Estimates, from a fitted model

For each compound: ML-estimated Young's modulus E [GPa]; ML-estimated average atomic volume [Å^3]
InNbSi 200 17.8
InZrKSe₄ 31 29
Mg₂PdBa 40 27
LaB₅.₂₈₃Ga₀.₅₈₇ 300 11.0
Ta₇Se₆ 120 19.2
Ti0.38Ta0.53V0.0855Nb0.0045C [Fm-3m] 509 10.7
La₀.₃NbHo₂.₇O₇ 190 13.3
Ge3Al4 100 20
La₃B₂As₂.₈N₁.₂ 120 20
VCe4C5 150 15.9
CoDy₂Ge₂ 150 19.6
Ir0.5V0.5Ga 200 14.3
Ti₃Si₀.₂₈Ge₀.₇₂C₂ 320 12.2
Y₃Ti₂C₂N₃ 270 13.3
Pt₅.₆Rh₀.₄ 170 15.0
Ti₀.₆₈Nb₀.₃₂C 490 10.6
hexagonal Gd₀.₁₈V₂.₈₂ [P6₃/mmc] 110 14.9
Si₂Ru 270 13.8
BaH₂S₂ 26 21
cubic NbC₀.₇₂₃B₀.₂₄₁ [Fm3̄m] 470 11.3
Ir0.66Ta0.33V0.01B0.02C0.98 270 11.3
Ti₂P₈O₉As 74 16.2
TiAl₀.₃₉Si₀.₆₁Co₂ 260 12.1
Nd₄Mn₁.₅₅Ag₁.₂₅Al₃.₇₆Rh₀.₂₄ 79 23
potassium magnesium phosphate 74 14.0
Pd₂Zr₃ 100 19.5
cubic HfCBrN [Fm3̄m] 58 19.8
AsBMo 320 12.5
CuIn₂ 74 19.9
LiAsBeO4 120 10.6
GaCdCuSe₃ 62 24
beryllium phosphide 180 12.8